# Properties predicted by machine learning for known or invented materials (not calculations)

With ML-r2SCAN+rVV10, we obtain for LuTi2InBi5 (space group No. 191) a bulk modulus B_0 of 50.8 GPa.
Calculations on Ba2MgSi4Ga3 (space group No. 115) with ML-r²SCAN yield a bulk modulus B_0 of 59 GPa.
Calculations on La3Ga8Ir2Rh (space group No. 71) with ML-r²SCAN yield a bulk modulus B_0 of 101 GPa.
With ML-r²SCAN, we obtain for Zn5Al4Si4 (space group No. 215) a bulk modulus B_0 of 82 GPa.
With ML-r2SCAN+rVV10, we obtain for Ta2PdTe4 (space group P-3m1) a bulk modulus B_0 of 48.0 GPa.
With ML-r²SCAN, we obtain for Cu7NiIr7W3 (space group No. 53) a bulk modulus B_0 of 266 GPa.
With ML-r²SCAN, we obtain for V4BSe8 (space group No. 216) a bulk modulus B_0 of 68 GPa.
Calculations on Ge2Sb4RuPt (space group R3) with ML-r2SCAN+rVV10 yield a bulk modulus B_0 of 108 GPa.
With ML-GGA-PBEsol, we obtain for Ca5Co2Sb (space group No. 140) a bulk modulus B_0 of 38.0 GPa.
With ML-r2SCAN+rVV10, we obtain for BaTeS3 (space group No. 53) a bulk modulus B_0 of 30.9 GPa.
Calculations on ZnInTe (space group No. 8) with ML-r2SCAN+rVV10 yield a bulk modulus B_0 of 36.1 GPa.
With ML-r2SCAN+rVV10, we obtain for Cd2Sn4BiPb3Se8 (space group No. 82) a bulk modulus B_0 of 42.2 GPa.
With ML-r2SCAN+U, we obtain for TlGdRh6Ni12O32 (space group No. 8) a bulk modulus B_0 of 168 GPa.
With ML-r2SCAN+rVV10, we obtain for ordered Sr0.5Ca0.5Sb2Te4 (space group No. 4) a bulk modulus B_0 of 28.3 GPa.
With ML-r²SCAN, we obtain for Mn2TiB2 (space group No. 65) a bulk modulus B_0 of 167 GPa.
With ML-r²SCAN, we obtain for Y4AgGa3 (space group No. 11) a bulk modulus B_0 of 69 GPa.